Surrogate-model predictions

Q: What does ML-r2SCAN+rVV10 give for Pnma Ni2Si(001) on Pn-3m Cu2O(111) (remark: this method failed a lab check: work of separation)?
A: The W_sep is 2.31 J/m².

Q: What does ML-r2SCAN+rVV10 give for I4/mcm Co2B(110) on P-6m2 NbN(10-11)?
A: The W_sep is 4.07 J/m².

Task: estimate the ML-r2SCAN+rVV10 result for P6/mmm HfB2(0001) on a R-3m CuAlO2(11-20) substrate (remark: this method failed a lab check: work of separation).
Answer: W_sep 2.42 J/m²

Task: estimate the ML-r2SCAN+rVV10 result for the Ni(111)–HfN(001) interface (remark: this method has passed no lab check, and failed one on pairs that react).
Answer: W_sep 3.67 J/m²

Q: What does ML-r2SCAN+rVV10 give for I41/amd WB(001) on a Fm-3m PtIn2(110) substrate?
A: The W_sep is 2.5 J/m².

Q: What does ML-r2SCAN+rVV10 give for Pm-3m YbHg(100) on Fm-3m Rb2PbCl6(100) (remark: this method failed a lab check: work of separation)?
A: The W_sep is 3.04 J/m².

Q: What does ML-r2SCAN+rVV10 give for Pm-3m CsCl(110) on an I-43m Li3NbO4(110) substrate?
A: The W_sep is 0.55 J/m².

Q: What does ML-r2SCAN+rVV10 give for Fm-3m LuN(100) on a P42/mnm Bi2MgO6(100) substrate?
A: The W_sep is 2.15 J/m².

Q: What does ML-r2SCAN+rVV10 give for Pmn21 TaIrTe4(001) on a P63/mcm Ti5Si3(0001) substrate?
A: The W_sep is 1.67 J/m².

Q: What does ML-r2SCAN+rVV10 give for Pnna GeAsSe(001) on a R-3m BaNiF6(10-10) substrate?
A: The W_sep is 0.26 J/m².

Q: What does ML-r2SCAN+rVV10 give for Fd-3m MgCu2(111) on an Immm CsS(010) substrate (remark: this method failed a lab check: work of separation)?
A: The W_sep is 0.93 J/m².

Q: What does ML-r2SCAN+rVV10 give for Cmmm Nb5B6(010) on I4/mmm Ca4Sb2O(001) (remark: this method failed a lab check: work of separation)?
A: The W_sep is 2.01 J/m².

Task: estimate the ML-r2SCAN+rVV10 result for R32 Ni3S2(10-11) on a C2/c NdB3O6(10-1) substrate (remark: this method failed a lab check: work of separation).
Answer: W_sep 0.54 J/m²

Task: estimate the ML-r2SCAN+rVV10 result for Pnma SrSnO3(101) on I-4 ZnIn2Se4(100).
Answer: W_sep 0.39 J/m²

Q: What does ML-r2SCAN+rVV10 give for Im-3m Na(100) on a Fm-3m Ni(110) substrate?
A: The W_sep is 1.55 J/m².

Task: estimate the ML-r2SCAN+rVV10 result for Pmmn Cu3Ge(001) on a Pnma Sr3SiO(010) substrate (remark: this method failed a lab check: work of separation).
Answer: W_sep 1.29 J/m²

Q: What does ML-r2SCAN+rVV10 give for P6/mmm YGa2(10-11) on a P6/mmm YCo5(10-10) substrate?
A: The W_sep is 3.33 J/m².

Task: estimate the ML-r2SCAN+rVV10 result for Fm-3m Na2Te(110) on an Ia-3 Dy2O3(110) substrate.
Answer: W_sep 0.75 J/m²

Q: What does ML-r2SCAN+rVV10 give for P63/mmc NiAs(10-10) on a Fm-3m VH2(111) substrate?
A: The W_sep is 1.48 J/m².

Task: estimate the ML-r2SCAN+rVV10 result for Pbcn Mo2C(010) on a R-3m CdCN2(01-12) substrate (remark: this method failed a lab check: work of separation).
Answer: W_sep 1.98 J/m²

Q: What does ML-r2SCAN+rVV10 give for P-31c Ti6O(0001) on a Fm-3m ErSb(100) substrate?
A: The W_sep is 2.47 J/m².

Q: What does ML-r2SCAN+rVV10 give for Fm-3m Rh(110) on Fm-3m ScSe(100)?
A: The W_sep is 3.18 J/m².

Task: estimate the ML-r2SCAN+rVV10 result for P-6m2 NbN(10-12) on a P4/nmm BaHfN2(001) substrate (remark: this method failed a lab check: work of separation).
Answer: W_sep 2.27 J/m²

Task: estimate the ML-r2SCAN+rVV10 result for Fm-3m GeTe(111) on a Pmn21 Cu2MgSiS4(010) substrate.
Answer: W_sep 0.37 J/m²